PbZr0.25Sn0.75O3/Ba0.5Pb0.5SnO3 heterojunction, strained to BaHf0.75Ti0.25O3 (001) by an ML model of a dielectric-dependent hybrid + spin-orbit coupling (remark: this method failed a lab check) => hole barrier from the first layer into the second layer 0.60 eV
KTa0.75Nb0.25O3/NaSbO3 on SrTiO3(001) by an ML model of a dielectric-dependent hybrid + spin-orbit coupling (remark: this method failed a lab check) => hole barrier from the first layer into the second layer 0.60 eV
SrHfO3/SrHf0.25Ti0.75O3 heterojunction, strained to K0.5Na0.5Nb0.5Sb0.5O3 (001) by an ML model of a dielectric-dependent hybrid + spin-orbit coupling (remark: this method failed a lab check) => hole barrier from the first layer into the second layer -0.42 eV
Ba0.5Ca0.5HfO3/K0.5Ag0.5Ta0.75Sb0.25O3 heterojunction, strained to Ba0.5Sr0.5TiO3 (001) by an ML model of a dielectric-dependent hybrid + spin-orbit coupling (remark: this method failed a lab check) => hole barrier from the first layer into the second layer -0.30 eV
K0.5Na0.5NbO3/LaGa0.5Sc0.5O3 on CaZr0.75Ti0.25O3(001) by an ML model of a dielectric-dependent hybrid + spin-orbit coupling (remark: this method failed a lab check) => hole barrier from the first layer into the second layer 0.13 eV
β-Ga2O3/β-AlGaO3 heterojunction, strained to β-Al1.25In0.5Ga0.25O3 (010) by an ML model of a dielectric-dependent hybrid + spin-orbit coupling (remark: this method failed a lab check) => hole barrier from the first layer into the second layer 0.01 eV
SrSnO3/BaSn0.25Ti0.75O3 heterojunction, strained to Ba0.5Pb0.5Zr0.5Sn0.5O3 (001) by an ML model of a dielectric-dependent hybrid + spin-orbit coupling (remark: this method failed a lab check) => hole barrier from the first layer into the second layer -0.61 eV
NaTaO3/La0.5Y0.5Al0.25Sc0.75O3 heterojunction, strained to SrTiO3 (001) by an ML model of a dielectric-dependent hybrid + spin-orbit coupling (remark: this method failed a lab check) => hole barrier from the first layer into the second layer -0.30 eV
SrSnO3/SrTiO3 heterojunction, strained to Ba0.5Sr0.5TiO3 (001) by an ML model of a dielectric-dependent hybrid + spin-orbit coupling (remark: this method failed a lab check) => hole barrier from the first layer into the second layer -1.04 eV
BiAlO3/La0.5Y0.5AlO3 heterojunction, strained to NdGaO3 (001) by an ML model of a dielectric-dependent hybrid + spin-orbit coupling (remark: this method failed a lab check) => hole barrier from the first layer into the second layer 0.88 eV
BaTiO3/LaAl0.5Lu0.5O3 heterojunction, strained to LaAl0.5Sc0.5O3 (001) by an ML model of a dielectric-dependent hybrid + spin-orbit coupling (remark: this method failed a lab check) => hole barrier from the first layer into the second layer 0.01 eV
CaSnO3/SrHf0.25Sn0.75O3 heterojunction, strained to LaScO3 (001) by an ML model of a dielectric-dependent hybrid + spin-orbit coupling (remark: this method failed a lab check) => hole barrier from the first layer into the second layer -0.06 eV
La0.5Y0.5ScO3/Ba0.5Ca0.5Sn0.75Ti0.25O3 heterojunction, strained to La0.5Y0.5ScO3 (001) by an ML model of a dielectric-dependent hybrid + spin-orbit coupling (remark: this method failed a lab check) => hole barrier from the first layer into the second layer 0.53 eV
β-Al0.5In0.5GaO3/β-AlIn0.25Ga0.75O3 heterojunction, strained to β-Al0.75Ga1.25O3 (−201) by an ML model of a dielectric-dependent hybrid + spin-orbit coupling (remark: this method failed a lab check) => hole barrier from the first layer into the second layer 0.49 eV
PbZr0.75Ti0.25O3/KTaO3 heterojunction, strained to K0.5Ag0.5SbO3 (001) by an ML model of a dielectric-dependent hybrid + spin-orbit coupling (remark: this method failed a lab check) => hole barrier from the first layer into the second layer 1.16 eV
BaTiO3/PbHf0.75Sn0.25O3 heterojunction, strained to KTaO3 (001) by an ML model of a dielectric-dependent hybrid + spin-orbit coupling (remark: this method failed a lab check) => hole barrier from the first layer into the second layer -0.42 eV
PbTiO3/BiGa0.25Sc0.75O3 heterojunction, strained to SrHfO3 (001) by an ML model of a dielectric-dependent hybrid + spin-orbit coupling (remark: this method failed a lab check) => hole barrier from the first layer into the second layer 0.34 eV
BaZrO3/Sr0.5Pb0.5Zr0.75Sn0.25O3 on KNbO3(001) by an ML model of a dielectric-dependent hybrid + spin-orbit coupling (remark: this method failed a lab check) => hole barrier from the first layer into the second layer -1.12 eV
SrZr0.25Hf0.75O3/PbZrO3 heterojunction, strained to SrHf0.5Ge0.5O3 (001) by an ML model of a dielectric-dependent hybrid + spin-orbit coupling (remark: this method failed a lab check) => hole barrier from the first layer into the second layer -1.30 eV
YGaO3/KTaO3 on AgNbO3(001) by an ML model of a dielectric-dependent hybrid + spin-orbit coupling (remark: this method failed a lab check) => hole barrier from the first layer into the second layer 0.02 eV
LaLu0.75Sc0.25O3/LaAl0.75Ga0.25O3 heterojunction, strained to YGa0.75Sc0.25O3 (001) by an ML model of a dielectric-dependent hybrid + spin-orbit coupling (remark: this method failed a lab check) => hole barrier from the first layer into the second layer 0.53 eV
LaYO3/BiLuO3 heterojunction, strained to BiScO3 (001) by an ML model of a dielectric-dependent hybrid + spin-orbit coupling (remark: this method failed a lab check) => hole barrier from the first layer into the second layer -0.96 eV
β-Al1.5Ga0.5O3/β-Al1.5In0.5O3 heterojunction, strained to β-Al0.5In0.5GaO3 (−201) by an ML model of a dielectric-dependent hybrid + spin-orbit coupling (remark: this method failed a lab check) => hole barrier from the first layer into the second layer -0.16 eV
PbTiO3/LaAl0.5Y0.5O3 heterojunction, strained to Ba0.5Sr0.5Zr0.25Ge0.75O3 (001) by an ML model of a dielectric-dependent hybrid + spin-orbit coupling (remark: this method failed a lab check) => hole barrier from the first layer into the second layer 1.20 eV